A fitted model's guesses for materials that may not exist (not simulated directly):

compound  space group  functional  estimated band gap E$_{g}$ [eV]
Ge36 H30 N4  P4$_{2}$/mmc  ML-DFT-HSE06  0.57
H1 N2 O2 Ra2 V1  Pnma  ML-DFT-HSE06  3.90
Ag1 Hf1 Rb1 S3  Cmcm  ML-DFT-HSE06  1.96
FrCsRbRuBr6  R3  ML-DFT-HSE06  1.93
Hf3ZrNiTeO12  P1  ML-DFT-HSE06  4.32
Bi1 Co1 Ti1  F$\bar{4}$3m  ML-DFT-HSE06  1.44
Ac1 Mg1 Mo2 O8  P$\bar{1}$  ML-DFT-HSE06  1.63
I1 S3 Si4  P$\bar{1}$  ML-DFT-HSE06  0.92
Cd1 O2 Se1 Sr2  P4/mmm  ML-DFT-HSE06  1.19
Li2MgAl4Te8  Cc  ML-DFT-HSE06  2.77
Al1 Hf1 Ir1  P$\bar{6}$2m  ML-DFT-HSE06  0.00
Au3 Cu4 Mn3 S11  Pma2  ML-DFT-HSE06  0.00
F1 P1 Sr1  Cmcm  ML-DFT-HSE06  0.00
Rb2Cu2SnTe4  Fmm2  ML-DFT-HSE06  0.98
Ge3 Li3 Lu9 O27 Se2  C2/m  ML-DFT-HSE06  3.96
Ag1 Ba1 Lu1 O3  Cmcm  ML-DD-r2SCANH with spin-orbit coupling  4.20
K3CeNp2S6  C2/m  ML-DD-r2SCANH with spin-orbit coupling  1.95
Zn15GeSe6S10  R3m  ML-DD-RSH-CAM with spin-orbit coupling  2.33
H3 Sb22  P$\bar{1}$  ML-DFT-HSE06  0.33
Li2 O6 Rb3 Re1  C2/m  ML-DFT-HSE06  3.59
C$_{5}$H$_{4}$O$_{2}$  Pna2$_{1}$  ML-DFT-HSE06  3.95
K8Rb9Po6As2Au  P21/c  ML-HSE06+D3  1.47
C6 Ca1 Mg7 Mn12 N20 O15 Sr1  P1  ML-PBE0  3.33
Bi2 Ca1 O4  C2/m  ML-DD-r2SCANH with spin-orbit coupling  3.56